Properties predicted by machine learning for possibly hypothetical materials (not calculations).

LaMn$_{6}$W$_{6}$C$_{2}$O$_{8}$ (space group R3m) by ML-r²SCAN → shear elastic modulus 85 GPa